Predictions of a model fitted to DFT for real and hypothetical materials.

With ML-HSE06 with spin–orbit coupling, we obtain for In0.875Ga0.125P/MgSe0.6875Te0.3125 on GaAs(001) (remark: this method failed a lab check) a conduction band offset of MgSe0.6875Te0.3125 with respect to In0.875Ga0.125P of 0.53 eV.
With ML-HSE06 with spin–orbit coupling, we obtain for the In0.375Al0.125Ga0.5As0.9375Sb0.0625/InxAl1−xAs (x = 0.875) heterojunction (substrate: AlP0.75Sb0.25(001)) (remark: this method failed a lab check) a conduction band offset of In0.875Al0.125As with respect to In0.375Al0.125Ga0.5As0.9375Sb0.0625 of -0.23 eV.
Calculations on AlAs0.6875P0.3125/Zn0.75Mg0.25S0.5625Se0.4375 on GaAs(001) with ML-HSE06 with spin–orbit coupling (remark: this method failed a lab check) yield a conduction band offset of Zn0.75Mg0.25S0.5625Se0.4375 with respect to AlAs0.6875P0.3125 of 0.09 eV.
With ML-HSE06 with spin–orbit coupling, we obtain for Zn0.375Cd0.625Se/CdSe on ZnTe(001) (remark: this method failed a lab check) a conduction band offset of CdSe with respect to Zn0.375Cd0.625Se of -0.20 eV.
With ML-HSE06 with spin–orbit coupling, we obtain for the InAs1−xSbx (x = 0.0625)/CdS1−xSex (x = 0.5625) heterojunction (substrate: InAs(001)) (remark: this method failed a lab check) a conduction band offset of CdS0.4375Se0.5625 with respect to InAs0.9375Sb0.0625 of 0.34 eV.
With ML-HSE06 with spin–orbit coupling, we obtain for the Si0.5625Ge0.40625Sn0.03125/Si1−xGex (x = 0.53125) heterojunction (substrate: Ge(001)) (remark: this method failed a lab check) a conduction band offset of Si0.46875Ge0.53125 with respect to Si0.5625Ge0.40625Sn0.03125 of 0.04 eV.
Calculations on the In0.625Al0.25Ga0.125As/ZnxMg1−xTe (x = 0.5) heterojunction (substrate: Al0.6875Ga0.3125Sb(001)) with ML-HSE06 with spin–orbit coupling (remark: this method failed a lab check) yield a conduction band offset of Zn0.5Mg0.5Te with respect to In0.625Al0.25Ga0.125As of 1.40 eV.
Calculations on the InxAl1−xAs (x = 0.75)/In0.8125Ga0.1875As0.6875P0.3125 heterojunction (substrate: InAs(001)) with ML-HSE06 with spin–orbit coupling (remark: this method failed a lab check) yield a conduction band offset of In0.8125Ga0.1875As0.6875P0.3125 with respect to In0.75Al0.25As of -0.17 eV.
Calculations on In0.125Al0.4375Ga0.4375Sb/AlAs0.3125Sb0.6875 on InP(001) with ML-HSE06 with spin–orbit coupling (remark: this method failed a lab check) yield a conduction band offset of AlAs0.3125Sb0.6875 with respect to In0.125Al0.4375Ga0.4375Sb of -0.05 eV.
Calculations on GaAs0.8125P0.1875/InAs on GaAs(001) with ML-HSE06 with spin–orbit coupling (remark: this method failed a lab check) yield a conduction band offset of InAs with respect to GaAs0.8125P0.1875 of -0.69 eV.
With ML-HSE06 with spin–orbit coupling, we obtain for In0.3125Ga0.6875As/In0.0625Al0.9375As on InP(001) (remark: this method failed a lab check) a conduction band offset of In0.0625Al0.9375As with respect to In0.3125Ga0.6875As of 0.64 eV.
Calculations on the CdS1−xTex (x = 0.25)/InxAl1−xAs (x = 0.75) heterojunction (substrate: InP(001)) with ML-HSE06 with spin–orbit coupling (remark: this method failed a lab check) yield a conduction band offset of In0.75Al0.25As with respect to CdS0.75Te0.25 of 0.11 eV.
With ML-HSE06 with spin–orbit coupling, we obtain for the ZnxCd1−xSe (x = 0.1875)/Hg0.5Cd0.3125Mg0.1875Se heterojunction (substrate: Zn0.375Cd0.625Se(001)) (remark: this method failed a lab check) a conduction band offset of Hg0.5Cd0.3125Mg0.1875Se with respect to Zn0.1875Cd0.8125Se of -0.51 eV.
Calculations on In0.1875Ga0.8125Sb/In0.125Al0.875As on GaAs(110) with ML-HSE06 with spin–orbit coupling (remark: this method failed a lab check) yield a conduction band offset of In0.125Al0.875As with respect to In0.1875Ga0.8125Sb of 0.27 eV.
Calculations on GaAs/Al0.4375Ga0.5625As on GaAs0.8125P0.1875(110) with ML-HSE06 with spin–orbit coupling (remark: this method failed a lab check) yield a conduction band offset of Al0.4375Ga0.5625As with respect to GaAs of 0.25 eV.
Calculations on Al0.25Ga0.75Sb/In0.1875Ga0.8125Sb on GaSb(001) with ML-HSE06 with spin–orbit coupling (remark: this method failed a lab check) yield a conduction band offset of In0.1875Ga0.8125Sb with respect to Al0.25Ga0.75Sb of -0.29 eV.
Calculations on the CdxMg1−xS (x = 0.0625)/AlAs0.1875P0.625Sb0.1875 heterojunction (substrate: Ge(110)) with ML-HSE06 with spin–orbit coupling (remark: this method failed a lab check) yield a conduction band offset of AlAs0.1875P0.625Sb0.1875 with respect to Cd0.0625Mg0.9375S of -0.30 eV.
Calculations on the GaAs/AlxGa1−xP (x = 0.25) heterojunction (substrate: Al0.5625Ga0.4375P(001)) with ML-HSE06 with spin–orbit coupling (remark: this method failed a lab check) yield a conduction band offset of Al0.25Ga0.75P with respect to GaAs of -0.08 eV.
Calculations on MgTe/ZnTe on CdTe(001) with ML-HSE06 with spin–orbit coupling (remark: this method failed a lab check) yield a conduction band offset of ZnTe with respect to MgTe of -0.57 eV.
With ML-HSE06 with spin–orbit coupling, we obtain for the CdTe/ZnxMg1−xTe (x = 0.1875) heterojunction (substrate: InSb(001)) (remark: this method failed a lab check) a conduction band offset of Zn0.1875Mg0.8125Te with respect to CdTe of 0.83 eV.
Calculations on the AlAs1−xPx (x = 0.625)/Si1−xGex (x = 0.96875) heterojunction (substrate: In0.0625Ga0.9375As(001)) with ML-HSE06 with spin–orbit coupling (remark: this method failed a lab check) yield a conduction band offset of Si0.03125Ge0.96875 with respect to AlAs0.375P0.625 of 0.26 eV.
Calculations on the CdxMg1−xTe (x = 0.75)/CdxMg1−xTe (x = 0.25) heterojunction (substrate: In0.75Ga0.25Sb(110)) with ML-HSE06 with spin–orbit coupling (remark: this method failed a lab check) yield a conduction band offset of Cd0.25Mg0.75Te with respect to Cd0.75Mg0.25Te of 0.47 eV.
Calculations on the Si1−xGex (x = 0.0625)/Ge1−xSnx (x = 0.125) heterojunction (substrate: Si0.75Ge0.25(001)) with ML-HSE06 with spin–orbit coupling (remark: this method failed a lab check) yield a conduction band offset of Ge0.875Sn0.125 with respect to Si0.9375Ge0.0625 of 0.37 eV.
With ML-HSE06 with spin–orbit coupling, we obtain for the GaAs/InxGa1−xAs (x = 0.3125) heterojunction (substrate: InP(110)) (remark: this method failed a lab check) a conduction band offset of In0.3125Ga0.6875As with respect to GaAs of -0.07 eV.
With ML-HSE06 with spin–orbit coupling, we obtain for the InxAl1−xP (x = 0.625)/In0.0625Al0.1875Ga0.75As0.875Sb0.125 heterojunction (substrate: GaAs0.4375P0.5625(001)) (remark: this method failed a lab check) a conduction band offset of In0.0625Al0.1875Ga0.75As0.875Sb0.125 with respect to In0.625Al0.375P of 0.07 eV.
With ML-HSE06 with spin–orbit coupling, we obtain for the MgS1−xSex (x = 0.5625)/InxGa1−xP (x = 0.9375) heterojunction (substrate: InP(001)) (remark: this method failed a lab check) a conduction band offset of In0.9375Ga0.0625P with respect to MgS0.4375Se0.5625 of -0.85 eV.
With ML-HSE06 with spin–orbit coupling, we obtain for In0.5Ga0.5As/In0.375Ga0.625P on GaAs(001) (remark: this method failed a lab check) a conduction band offset of In0.375Ga0.625P with respect to In0.5Ga0.5As of 0.58 eV.
With ML-HSE06 with spin–orbit coupling, we obtain for the InxGa1−xAs (x = 0.8125)/In0.6875Al0.3125As0.125P0.875 heterojunction (substrate: GaSb(001)) (remark: this method failed a lab check) a conduction band offset of In0.6875Al0.3125As0.125P0.875 with respect to In0.8125Ga0.1875As of 0.76 eV.
With ML-HSE06 with spin–orbit coupling, we obtain for In0.875Ga0.125As/Al0.875Ga0.125As0.4375Sb0.5625 on InP(001) (remark: this method failed a lab check) a conduction band offset of Al0.875Ga0.125As0.4375Sb0.5625 with respect to In0.875Ga0.125As of 1.11 eV.
Calculations on GaAs0.875P0.125/Al0.375Ga0.625As on AlAs(001) with ML-HSE06 with spin–orbit coupling (remark: this method failed a lab check) yield a conduction band offset of Al0.375Ga0.625As with respect to GaAs0.875P0.125 of 0.23 eV.
With ML-HSE06 with spin–orbit coupling, we obtain for GaAs/Si0.53125Ge0.46875 on InP(001) (remark: this method failed a lab check) a conduction band offset of Si0.53125Ge0.46875 with respect to GaAs of -0.17 eV.
With ML-HSE06 with spin–orbit coupling, we obtain for AlAs0.0625Sb0.9375/AlAs on InP(001) (remark: this method failed a lab check) a conduction band offset of AlAs with respect to AlAs0.0625Sb0.9375 of -0.29 eV.